Calculated results with some random noise added

| compound | space group | system | method | remark | result |
|---|---|---|---|---|---|
| monoclinic HfO2 | P21/c | nearest-neighbour pair of W on the Hf sublattice and Lu occupying one Hf site | approximate HSE06 | - | transition level for 0/-1 relative to the VBM 3.85 eV |
| HfZrO4 | Pc | H interstitial beside substitutional Mg on the Hf sublattice, an ordered alloy | approximate HSE06 | - | energy of the -1/-3 transition above the valence band top 4.46 eV |
| zinc-blende AlAs | - | Te_As substitutional defect adjacent to the Al vacancy | approximate HSE06 | - | +1/0 level, VBM-referenced 0.37 eV |
| crystalline InGaZnO4, with Ga and Zn ordered in rows | - | single H interstitial with interstitial F as its nearest neighbour | approximate HSE06 | F_i–H_i(+2) is lower with its parts further apart; the host may rearrange around F_i–H_i(+2) | transition level above valence band (+2/+1) 0.05 eV |
| alpha-Al2O3 | R-3c | C at a site normally held by O paired with one Ti atom in place of a host Al atom at nearest-neighbour distance | approximate HSE06 | C_O–Ti_Al(+4) may not be converged | +4/+3 level relative to the VBM 1.94 eV |
| bulk 2H-WSe2 | - | 1NN complex of a vacancy on the Se sublattice with the P-on-Se substitution | approximate HSE06 | - | ε(0/-1) referenced to the valence band edge 0.3 eV |
| beta-Ga2O3 | - | Zn at a site normally held by Ga adjacent to substitutional Zn on the Ga site | approximate HSE06 | - | transition level above valence band (0/-1) 1.09 eV |
| A-La2O3 | - | complex of N at an O site and a La vacancy | approximate HSE06 | the host may rearrange around N_O–v_La(0) | thermodynamic 0/-3 level above the valence band 3.04 eV |